# Approximate values from a learned model for real and hypothetical materials (not calculations)

| Formula | Symmetry | Functional | ε0 − ε∞ |
|---|---|---|---|
| Mn2UO5 | C2/c | ML-r2SCAN | 13 |
| Rb2CrVF6 | R-3m | ML-r²SCAN+U and HSE06 | 3.9 |
| ZnSiO3 | R-3 | ML-r2SCAN | 9 |
| La2CrO5 | C2/c | ML-r²SCAN+U and HSE06 | 15 |
| RbLiCrO4 | P21/c | ML-r2SCAN | 3.6 |
| FeInO3 | P63/mmc | ML-r²SCAN+U and HSE06 | 10 |
| Ca3GaP3 | Pnma | ML-r2SCAN | 9 |
| ErSeI | Pmmn | ML-r²SCAN and r²SCAN+rVV10 | 5 |
| Li2CrSi4O10 | P-1 | ML-r²SCAN and HSE06 | 3.1 |
| Li3Tl8V4AgCl24 | I222 | ML-r²SCAN+U and HSE06 | 11 |
| CaGa2SiN4 | I-42m | ML-r2SCAN | 7 |
| Bi3Al5O12 | Ia-3d | ML-r2SCAN | 37 |
| Pu(AsO4)F | Pnma | ML-r2SCAN | 8 |
| ZnNiPtO4 | Imma | ML-r²SCAN+U and HSE06 | 3.8 |
| WMo2Se2O4 | P3m1 | ML-r²SCAN and r²SCAN+rVV10 | 0.9 |
| AgZn3ScSe5 | R3m | ML-r²SCAN and r²SCAN+rVV10 | 5 |
| Tl3GaBr12 | C2/m | ML-r²SCAN and r²SCAN+rVV10 | 4.6 |
| Sr4Zr3O10 | I4/mmm | ML-r2SCAN | 60 |
| RbCe2N7O6 | P-1 | ML-r2SCAN | 8 |
| GdAs3O9 | C2/m | ML-r²SCAN and PBEsol | 6 |
| MgAgBiS3 | P23 | ML-r²SCAN and r²SCAN+rVV10 | 9 |
| NaRa3BiO6 | R-3c | ML-r2SCAN | 11 |
| TmAgP2Te6 | P-31c | ML-r²SCAN and r²SCAN+rVV10 | 5 |
| Mg3WN4 | Pmn21 | ML-r2SCAN | 4.2 |
| Ba3AlVFe3O13 | P63mc | ML-r²SCAN+U and HSE06 | 17 |
| Ca2SeS | P-6m2 | ML-r2SCAN | 6 |
| CaGaO(BO3) | Pnma | ML-r2SCAN | 6 |
| Sr2Sn2Ge3Se7 | Pm | ML-r²SCAN and r²SCAN+rVV10 | 26 |
| MgLiScTe2Se | C2/c | ML-r²SCAN and r²SCAN+rVV10 | 12 |
| YV3O9 | Cc | ML-r2SCAN | 5 |
| NaV2ZnSe2F11 | I-42d | ML-r²SCAN+U and HSE06 | 4.0 |
| Sr2ZnZrS5 | Cmc21 | ML-r2SCAN | 17 |